This document contains no calculations or measurements, only machine-learned estimates of what each named method would give. Some random noise has been added.

Here the impurity-modified work of separation for MgO(001) (rock salt structure) coated with CoAl(110), with Mn impurities at 1.3e15 cm⁻² at the boundary (remark: not checked against measurements) is given by surrogate r2SCAN as 1.77 J/m2.
For the work of separation (relaxed separated slabs minus the joined interface, per unit area, with the impurity on its preferred side) for the K(110)-on-Ta2C(01-11) (anti-CdI2 structure) interface carrying 8.2e14 C atoms per square centimetre (remark: this method has passed no lab check, and failed one on pairs that react), the surrogate r2SCAN+rVV10 value is about 1.60 J/m2.
In the case of Al(111) bonded to TaN(11-20) (ε-TaN structure) with 8.4e14 atoms/cm² of Cl in between (remark: this method has passed no lab check, and failed one on pairs that react), the work of separation after relaxation from surrogate r2SCAN+rVV10 is 0.57 J/m².
Surrogate r2SCAN+rVV10 predicts the work of adhesion (energy per area to part the interface into relaxed surfaces, leaving the impurity where the energy is lower) for the In(101)-on-HfO2(101) (tetragonal zirconia structure) interface carrying 1.2e15 F atoms per square centimetre (remark: this method failed a lab check: a work of adhesion's change between two substrates) to be 1.4 J/m2.
